Properties predicted by machine learning for possibly hypothetical materials (not simulated directly):

[ML-r²SCAN with hybrid band edges] a-Sn0.6Ga0.4O1.8 gate dielectric on GaN (remark: a learned potential made the glass; this method failed a lab check): electron barrier = -0.88 eV